Q: What does ML-r2SCAN+rVV10 with HSE06 band edges give for an Im-3m Nb(110)/Fm-3m Cs2SnCl6(111) stack (remark: this method failed a lab check)?
A: The Φ_Bn is 0.03 eV.